Values estimated by a neural network for real and hypothetical materials.

When a pair of Hf_La and La_Hf antisite defects in cubic HfLaVIr (F-43m, #216) (charge: 0) is calculated with ML-DFT (r2SCAN), the energy to exchange two nearby atoms is 0.38 eV.
When Mg3Nb on top of a-SiO2 is calculated with ML-DFT (r2SCAN) (remark: a learned potential made the glass), the unrelaxed work of separation is 1.14 J/m².
When cubic HfMg12Zr8In9Ir12 (I-43m, #217) is calculated with ML-DFT (r2SCAN), the shear modulus is 48.6 GPa.
We ran ML-HSE06 + SOC on an AlxGa1−xAs (x = 0.75)/In0.25Al0.625Ga0.125As heterostructure, (001) orientation, at the in-plane lattice constant of GaAs (remark: this method failed a lab check) and found that its electron barrier from the first layer into the second is 0.01 eV.
When AlSb (110) contacted by CoSi is calculated with ML-DFT (r2SCAN), the interface energy is 1.52 J/m².
We ran ML-vdW-DF-cx on rhombohedral Bi26ThTe11Se8S3 (R3, #146) and found that its formation energy is -0.25 eV/atom.
When a-Te0.46Ga0.15Sb0.14S0.14Al0.11 is calculated with an ML model of a learned potential, the density is 4.97 g/cm³.
We ran ML-r²SCAN with HSE06 band edges on 4H-SiC (0001) contacted by ZrRuSi (remark: this method failed a lab check) and found that its electron barrier is 1.21 eV.
When the TbZn (110)/RbPrSe2 (10-14) interface is calculated with ML-r²SCAN+rVV10 with HSE06 band edges (remark: this method failed a lab check; 4f levels left out), the electron barrier is 0.25 eV.
We ran an ML model of the study of adsorption in HSE06 (starting from r²SCAN's structures) on the (10-11) face of hexagonal Ni3MnSn2 (P6/mmm, #191) and found that its adsorption energy of C by HSE06 is 2.47 eV.
When rhombohedral Na2BiPuO6 (R3, #146) is calculated with ML-r²SCAN+U, the shear modulus is 32.4 GPa.
When the (01-12) face of trigonal Ti6PdC4 (P-3m1, #164) is calculated with ML-DFT (r2SCAN), the surface energy is 1.90 J/m2.
When a ZnS0.3125Se0.1875Te0.5/AlAs1−xSbx (x = 0.625) heterostructure, (001) orientation, at the in-plane lattice constant of InAs is calculated with ML-HSE06 + SOC (remark: this method failed a lab check), the electron barrier from the first layer into the second is 0.28 eV.
When triclinic InZrSbO6 (P-1, #2) is calculated with ML-r²SCAN+rVV10, the hole mass is 4.0 m_e.
When tetragonal SrSnN2 (I-42d, #122) is calculated with ML-DFT (r2SCAN), the electronic permittivity is 6.11.
When orthorhombic diiron nickel tetraoxide (NiFe2O4) (Pma2, #28) is calculated with ML-r²SCAN, with HSE06's ε∞, the static dielectric constant is 16.8.
When an In0.25Ga0.75As0.6875Sb0.3125/AlAs heterostructure, (001) orientation, at the in-plane lattice constant of GaAs is calculated with ML-HSE06 + SOC (remark: this method failed a lab check), the hole barrier from the first layer into the second is 1.17 eV.
When a-Ca0.46Si0.35Ti0.19O1.54 is calculated with ML-r²SCAN+rVV10 (remark: a learned potential made the glass), the density is 3.00 g/cm³.
We ran ML-DFT (r2SCAN) on rhombohedral CaIrF6 (R-3, #148) and found that its mean lattice thermal conductivity with one isotope of each element at 300 K by the Boltzmann equation in r2SCAN is 1.85 W/(m K).
When cubic Mg24Ni7PdO32 (Pm-3m, #221) is calculated with ML-r²SCAN+U (remark: without LO-TO splitting), the highest zone-center phonon is 619 cm-1.
We ran ML-hybrid DFT (HSE06) on Rb vacancy in RbTbZnSe3 (Cmcm) (remark: further charges may be stable; 4f levels left out) and found that its transition level above valence band (0/-1) is 0.14 eV.
When NiSi2 (110) on top of δ-NbN (100) is calculated with ML-r²SCAN+rVV10 (remark: this method failed a lab check), the work of separation is 1.84 J/m².
When the ML InSe/Ir (100) interface is calculated with ML-r²SCAN+rVV10 with HSE06 band edges (remark: this method failed a lab check), the electron barrier is 0.75 eV.
We ran ML-DFT (r2SCAN) on monoclinic MgAl3Ni2F15 (P21, #4) and found that its formation energy is -3.37 eV/atom.
When the (11-20) face of trigonal Hf4In2C3 (P-3m1, #164) is calculated with ML-DFT (r2SCAN), the work function is 3.62 eV.
When the ML WSe2/Pt (100) interface is calculated with ML-r²SCAN+rVV10 with HSE06 band edges (remark: this method failed a lab check), the electron barrier is 1.10 eV.
We ran ML-r²SCAN+rVV10 with HSE06 band edges on Br on S's site in Ba2P2S6 (P21/c) (remark: further charges may be stable) and found that its transition level above valence band (0/-1) is 2.27 eV.
When a-N0.37Bi0.27H0.25Co0.11 (density 2.212 g/cm³) is calculated with ML-DFT (r2SCAN) (remark: a learned potential made the glass), the static dielectric constant is 19.8.
We ran ML-r²SCAN with HSE06 band edges on erbium on the titanium site (Er_Ti) in monoclinic ErTiO3Br (C2/m, #12) (under the most favorable growth conditions for the defect) (remark: further charges may be stable) and found that its formation energy with Fermi level in mid gap is 1.32 eV.
We ran an ML model of a dielectric-dependent hybrid + SOC on a β-Al0.5In0.25Ga1.25O3/β-(AlxGa1−x)2O3 (x = 0.375) heterostructure, (−201) orientation, at the in-plane lattice constant of β-Al0.5Ga1.5O3 (remark: this method failed a lab check) and found that its hole barrier from the first layer into the second is 0.31 eV.
We ran ML-r²SCAN+rVV10 on triclinic Si4V4Re2O25 (P-1, #2) and found that its shear modulus is 28.9 GPa.
When the (201) face of tetragonal WPd6Zn (P4/mmm, #123) is calculated with ML-RPBE, the adsorption energy of CO by RPBE is -1.29 eV.